Output of a DFT surrogate for real and hypothetical materials (not first-principles results)

| Compound | Space group | System | Functional | Remark | Result |
|---|---|---|---|---|---|
| Cu4NiO5 | I4/m | - | ML-r2SCAN | - | maximum magnetic moment on an individual atom 1.5 μB |
| AgGaSnO2 | C2/m | - | ML-r2SCAN+rVV10 | - | cohesion energy 4.3 eV per atom |
| Cd2SnTe3 | C2/m | lithium-for-cadmium substitution, under the most favorable growth conditions for the defect | ML-r2SCAN with HSE06 band edges | further charges may be stable | energy of formation for net charge +1 with the electron chemical potential at the VBM 0.7 eV |
| Mn3Ni2Rh | P4/mmm | - | ML-r2SCAN | - | d ln M/d ln V 0.4 |